Bi₂AlCoSe₆ (R3, #146) was studied in ML-r2SCAN+rVV10, where its phonon free energy at 50 K equals 26 meV/atom. Within ML-r2SCAN, Ag₂CoZr₄Sb₆N₃ (P3̄m1, #164) is found to have a Fermi-surface rms average of vF of 5.2 ×10⁵ m/s.